Compound, Theory, Remark, Work of separation W_sep [J/m2]
two-layer Bi2S3, ML-r²SCAN+rVV10, this method failed a lab check, 0.271
two-layer CoPtTe4, ML-r²SCAN+rVV10, this method failed a lab check, 0.720
two-layer Hf3Se2, ML-r²SCAN+rVV10, this method failed a lab check, 0.502
bilayer PbAs2S4, ML-r²SCAN+rVV10, this method failed a lab check, 0.296
two-layer MnC4N2H8O4, ML-r²SCAN+rVV10, this method failed a lab check, 0.411
two-layer YGaI, ML-r²SCAN+rVV10, this method failed a lab check, 0.236
two-layer PtTeSe, ML-r²SCAN+rVV10, this method failed a lab check, 0.387
bilayer YSbTe4, ML-r²SCAN+rVV10, this method failed a lab check, 0.327
two-layer AuSiTe, ML-r²SCAN+rVV10, this method failed a lab check, 0.339
bilayer Td-ZnTe2, ML-r²SCAN+rVV10, this method failed a lab check, 0.348
two-layer IrNiBr4, ML-r²SCAN+rVV10, this method failed a lab check, 0.239
two-layer ZnLa2O4, ML-r²SCAN+rVV10, this method failed a lab check, 0.415